Read every value below as a machine-learned estimate of what the stated method would give, not as a calculation or measurement. Some random noise has been added.

According to surrogate r2SCAN+rVV10, the relaxed adhesion energy (work per area to split the interface, minimized over which surface keeps the impurity) for Zr-ended ZrB2(0001) (aluminium diboride structure) coated with Ru(0001), with 1.2e15 atoms/cm² of H at the boundary (remark: this method has passed no lab check, and failed one on pairs that react) equals about 2.8 J/m2.
With exchange and correlation described by surrogate r2SCAN+rVV10, the relaxed work of separation (impurity left on the energetically preferred surface) for a layer of W(110) on a substrate of IrO2(100) (rutile structure) with a sheet density of 7.1e14 H atoms per cm² sandwiched between them (remark: this method has passed no lab check, and failed one on pairs that react) is 3.5 J/m².
Q: What is the surrogate r2SCAN+rVV10 relaxed work of separation (impurity left on the energetically preferred surface) for the Pt(001)/Li-ended LiAlO2(101) (γ-LiAlO2 structure) junction incorporating Cl at 12.8 atoms per nm² (remark: this method failed a lab check: a work of adhesion's change between two substrates)? A: 0.8 J/m².
For HfC(001) (rock salt structure) coated with TiN(001), with N at an areal density of 7.0 nm^-2 at the boundary (remark: not checked against measurements), we find the surrogate r2SCAN work of separation (relaxed separated slabs minus the joined interface, per unit area, with the impurity on its preferred side) to be 1.9 J/m2.
Note on the interface between Cu(111) and Ti-ended 211 MAX-type Ti2SC(0001) containing an amount of H equivalent to 0.58 ML (remark: not checked against measurements): relaxed work of separation with surrogate r2SCAN is 1.65 J/m².
For the work of adhesion (energy per area to part the interface into relaxed surfaces, leaving the impurity where the energy is lower) of Co(0001) on rhombohedral oxyfluoride-type YOF(0001) with 2.7 atoms of Cl per square nanometre where the two meet (remark: not checked against measurements), surrogate r2SCAN yields about 0.14 J/m².
This section concerns the Pt(001)/scheelite-type SrMoO4(112) stack with 1.2e15 atoms/cm² of F between the layers (remark: not checked against measurements), whose film-substrate work of separation (including relaxation, with the impurity remaining on the surface where it is more stable) in surrogate r2SCAN is about 0.7 J/m².
Within the surrogate r2SCAN+rVV10 approximation, the relaxed adhesion energy (work per area to split the interface, minimized over which surface keeps the impurity) for the Na(110)/SnO(001) (litharge structure) stack with an amount of Al equivalent to 0.44 ML between the layers (remark: this method failed a lab check: a work of adhesion's change between two substrates) takes the value 0.5 J/m2.
Turning to Ni(111) in contact with Pt-ended delafossite-type PtCoO2(0001) across an interface containing 10.4 Cr atoms per square nanometre (remark: not checked against measurements), the surrogate r2SCAN relaxed separation work (lower of the values for leaving the impurity on the film or on the substrate) amounts to 4.2 J/m2.
The entry for Cu(001) bonded to TaN-ended ε-Fe2N-type Ta2N(-12-11) with C at an areal density of 11.8 nm^-2 in between (remark: this method has passed no lab check, and failed one on pairs that react) records the surrogate r2SCAN+rVV10 relaxed adhesion energy (work per area to split the interface, minimized over which surface keeps the impurity) as about 2.1 J/m2.
With surrogate r2SCAN+rVV10, the relaxed film-substrate work of separation for a layer of Bi(0001) on a substrate of MgB-ended MgB2(10-14) (aluminium diboride structure) with 1/2 ML of O sandwiched between them (remark: this method has passed no lab check, and failed one on pairs that react) is about 0.9 J/m².
As for the RuAl(110)-on-Al2O3(100) (β-gallia structure) interface carrying P at a dose of 5.1e14 cm^-2 (remark: not checked against measurements), the relaxed work of separation (cost per unit area of detaching the film, with the impurity on the more favourable face) with surrogate r2SCAN comes out at 0.08 J/m2.
In the surrogate r2SCAN description of the Sn(100)/FeB-type TiSi(210) boundary decorated with an amount of B equivalent to 0.38 ML (remark: not checked against measurements), the work of separation after relaxation is 1.5 J/m2.
The surrogate r2SCAN value of the relaxed film-substrate work of separation for TiN(001) bonded to WSi2(001) (molybdenum disilicide structure) with 4.9e14 N atoms per square centimetre in between (remark: not checked against measurements) is 1.0 J/m².
Within surrogate r2SCAN, the film-substrate work of separation (including relaxation, with the impurity remaining on the surface where it is more stable) for the Ti(0001)/VSi-ended V3Si(001) (A15 structure) boundary decorated with H at a dose of 1.3e15 cm^-2 (remark: not checked against measurements) comes to 3.1 J/m2.
Modelling Ag(111) deposited over 1.4e15 P atoms per square centimetre on C-ended WC(0001) (tungsten carbide structure) (remark: not checked against measurements) with surrogate r2SCAN, one finds that the relaxed work of separation (impurity left on the energetically preferred surface) is 0.8 J/m².
